Learned estimates of DFT results for real and hypothetical materials (not calculations)

| crystal | space group | functional | result |
|---|---|---|---|
| Bi$_3$ZrNbO$_9$ | No. 4 | ML-r²SCAN | high-frequency dielectric constant ε$_∞$ (r2SCAN) 5.60 |
| CaZnF4 | I41/a | ML-HSE | ε$_∞$ 2.18 |